HfNbN3 in No. 160, temperature: 300 K by ML-r2SCAN => isotopically pure lattice thermal conductivity 13.6 W/(m K)
LiAgAl2Se4 in No. 82 by ML-r2SCAN => mean lattice thermal conductivity with one isotope of each element at 300 K by the Boltzmann equation in r2SCAN 2.37 W/(m K)
MgCd9Te7O3 in No. 36, temperature: 300 by ML-r²SCAN+rVV10 => mean lattice thermal conductivity with one isotope of each element at 300 K by the Boltzmann equation in r2SCAN 1.22 W/(m K)
La4Ge3S12 in R3c, at 300 K by ML-r2SCAN => isotopically pure lattice thermal conductivity 0.56 W/(m K)
Cs2CdBr2Cl2 in I4/mmm, temperature: 300 by ML-r²SCAN+rVV10 => mean lattice thermal conductivity with one isotope of each element at 300 K by the Boltzmann equation in r2SCAN 0.77 W/(m K)
Cu4Bi2H16C8O17 in No. 2 by ML-r2SCAN => mean lattice thermal conductivity with one isotope of each element at 300 K by the Boltzmann equation in r2SCAN 0.93 W/(m K)
Sr3AlAs3 in No. 64, temperature: 300 K by ML-r²SCAN+rVV10 => isotopically pure lattice thermal conductivity 1.88 W/(m K)
MgTiIrAl in No. 216, temperature: 300 K by ML-r2SCAN => isotopically pure lattice thermal conductivity 11.1 W/(m K)
GdAuO3 in Pnma, at 300 K by ML-r2SCAN => isotopically pure lattice thermal conductivity 7.2 W/(m K)
CsAsTeO6 in No. 149, temperature: 300 by ML-r2SCAN => mean lattice thermal conductivity with one isotope of each element at 300 K by the Boltzmann equation in r2SCAN 6.4 W/(m K)
NaTiO(TaO4) in No. 14, temperature: 300 K by ML-r2SCAN => isotopically pure lattice thermal conductivity 2.75 W/(m K)
CdFeOTe in P21/m, at 300 K by ML-r2SCAN => isotopically pure lattice thermal conductivity 1.85 W/(m K)
InSnSiAs in No. 160, temperature: 300 by ML-r²SCAN+rVV10 => mean lattice thermal conductivity with one isotope of each element at 300 K by the Boltzmann equation in r2SCAN 33 W/(m K)
Na8Bi2Se in No. 71, temperature: 300 K by ML-r²SCAN+rVV10 => isotopically pure lattice thermal conductivity 0.75 W/(m K)
TcH8As4O16 in No. 2, temperature: 300 K by ML-r²SCAN+U => isotopically pure lattice thermal conductivity 2.31 W/(m K)
MnAlNbO5 in No. 2, temperature: 300 K by ML-r²SCAN+rVV10 => isotopically pure lattice thermal conductivity 3.5 W/(m K)